# Approximate values from a learned model for known or invented materials (not simulated directly)

SiO2/HfO2 (amorphous, oxide dipole layer with Sr/Sm = 50/50, Sr + Sm dose: 3.6×10¹⁴ atoms/cm²)
functional: ML-DFT (r2SCAN)
remark: a learned potential made the glass; this method failed a lab check; the HfO2 is largely crystalline
threshold shift: -0.880 V

a-SiO2/a-HfO2 (oxide layer: 75% Ga + 25% Ca)
functional: ML-DFT (r2SCAN)
remark: a learned potential made the glass; this method failed a lab check; the HfO2 is largely crystalline
threshold shift: -0.215 V

a-SiO2/a-HfO2 (oxide layer: 75% Ti + 25% Sm)
functional: ML-DFT (r2SCAN)
remark: a learned potential made the glass; this method failed a lab check; the HfO2 is largely crystalline
threshold shift: -0.159 V

SiO2/HfO2 (amorphous, oxide dipole layer with Al/V = 50/50, Al + V dose: 10.9×10¹⁴ atoms/cm²)
functional: ML-DFT (r2SCAN)
remark: a learned potential made the glass; this method failed a lab check; the HfO2 is largely crystalline
threshold shift: 0.029 V

amorphous SiO2/HfO2 with an oxide layer of 75% W and 25% Ce
functional: ML-DFT (r2SCAN)
remark: a learned potential made the glass; this method failed a lab check; the HfO2 is largely crystalline
threshold shift: -0.393 V

a-SiO2/a-HfO2 (oxide layer: 50% Ag + 50% Ge)
functional: ML-DFT (r2SCAN)
remark: a learned potential made the glass; this method failed a lab check; the HfO2 is largely crystalline
threshold shift: -0.710 V

a-SiO2/a-HfO2 (oxide layer: 75% In + 25% Ce)
functional: ML-DFT (r2SCAN)
remark: a learned potential made the glass; this method failed a lab check; the HfO2 is largely crystalline
threshold shift: -0.244 V

a-SiO2/a-HfO2 (oxide layer: 75% Cs + 25% W)
functional: ML-DFT (r2SCAN)
remark: a learned potential made the glass; this method failed a lab check; the HfO2 is largely crystalline
threshold shift: -1.725 V